| compound | method | density (d) [g/cm3] |
|---|---|---|
| glassy Y0.52Si0.44Sc0.04O0.91N0.54 | an ML model of a learned potential | 4.25 |
| glassy SiO2-La2O3-Ta2O5 (molar ratio 91.3:5.4:3.3) | an ML model of a learned potential | 2.87 |
| glassy Se65Te22Ga13 | an ML model of a learned potential | 4.75 |
| glassy Ta0.42Ca0.3Si0.28O1.25N0.44 | an ML model of a learned potential | 5.43 |
| glassy S34Ge32Se31As3 | an ML model of a learned potential | 3.33 |
| glassy Te81Ga19 | an ML model of a learned potential | 5.50 |
| glassy Se79Bi14Si7 | an ML model of a learned potential | 4.42 |
| amorphous Al58Si19La16Ti7 oxide | an ML model of a learned potential | 3.49 |
| glassy Si0.58Ti0.36Sc0.06O1.36N0.41 | an ML model of a learned potential | 3.07 |
| amorphous Si8S92 | an ML model of a learned potential | 1.90 |
| amorphous Ge33As15Sb4Se48 | an ML model of a learned potential | 4.57 |
| glassy Si0.68Sc0.18Ti0.14O1.23N0.45 | an ML model of a learned potential | 2.86 |
| glassy SiO2-Al2O3-TiO2 (molar ratio 76.5:17.6:5.9) | an ML model of a learned potential | 2.33 |
| glassy Se78As22 | an ML model of a learned potential | 4.18 |
| glassy SrO-SiO2-TiO2 (molar ratio 51:30:19) | an ML model of a learned potential | 3.86 |
| glassy GeO2-Al2O3-TiO2 (molar ratio 69.2:25.8:5) | an ML model of a learned potential | 3.29 |